A fitted model's guesses (not calculations):

## Ca2Co6P3 in P-62m
ML-DFT-r2SCAN results
bulk modulus: 127 GPa